Machine-learning estimates, not calculations

{"compound": "V(100) on a Ti2N(110) substrate", "method": "surrogate r2SCAN+rVV10", "ideal work of separation (W_sep) [J m-2]": 4.5}
{"compound": "Hf3Te2(001) on a Mo2N(101) substrate", "method": "surrogate r2SCAN+rVV10", "ideal work of separation (W_sep) [J m-2]": 1.8}
{"compound": "TiSb2(101) on a Si(111) substrate", "method": "surrogate r2SCAN+rVV10", "remark": "this method failed a lab check: work of separation", "ideal work of separation (W_sep) [J m-2]": 2}
{"compound": "Pt(110) on a SnO(001) substrate", "method": "surrogate r2SCAN+rVV10", "remark": "this method failed a lab check: work of separation", "ideal work of separation (W_sep) [J m-2]": 2.4}
{"compound": "VFeSb(110) on a Ba3As2O8(01-12) substrate", "method": "surrogate r2SCAN+rVV10", "ideal work of separation (W_sep) [J m-2]": 1.1}
{"compound": "CaAg(010) on a cubic TaN(100) substrate", "method": "surrogate r2SCAN+rVV10", "ideal work of separation (W_sep) [J m-2]": 1.2}
{"compound": "TiGa3(112) on a Ni(110) substrate", "method": "surrogate r2SCAN+rVV10", "ideal work of separation (W_sep) [J m-2]": 4.3}
{"compound": "Hf2Si(001) on a RuO2(100) substrate", "method": "surrogate r2SCAN+rVV10", "ideal work of separation (W_sep) [J m-2]": 5.6}
{"compound": "Pd2B(010) on a Cu2ZnSiS4(110) substrate", "method": "surrogate r2SCAN+rVV10", "remark": "this method failed a lab check: work of separation", "ideal work of separation (W_sep) [J m-2]": 1}
{"compound": "Ta6S(10-1) on a Ca2Nb2O7(110) substrate", "method": "surrogate r2SCAN+rVV10", "remark": "this method failed a lab check: work of separation", "ideal work of separation (W_sep) [J m-2]": 1.4}
{"compound": "ZrPtGe(001) on a Ge(100) substrate", "method": "surrogate r2SCAN+rVV10", "remark": "this method failed a lab check: work of separation", "ideal work of separation (W_sep) [J m-2]": 2.7}
{"compound": "I4/mcm Zr2Si(101) on Fd-3m LaNi2(100)", "method": "surrogate r2SCAN+rVV10", "ideal work of separation (W_sep) [J m-2]": 3.1}
{"compound": "Co(0001)/Sb2O3(100)", "method": "surrogate r2SCAN+rVV10", "remark": "this method failed a lab check: a work of adhesion's change between two substrates", "separation work [J m-2]": 0.7}
{"compound": "Ac(110) on a ScAl3(100) substrate", "method": "surrogate r2SCAN+rVV10", "ideal work of separation (W_sep) [J m-2]": 1.9}
{"compound": "Fe3Si(100) on a TiB2(10-12) substrate", "method": "surrogate r2SCAN+rVV10", "ideal work of separation (W_sep) [J m-2]": 5.3}
{"compound": "Immm CsO(011) on I-42d ZnGeP2(101)", "method": "surrogate r2SCAN+rVV10", "ideal work of separation (W_sep) [J m-2]": 0.5}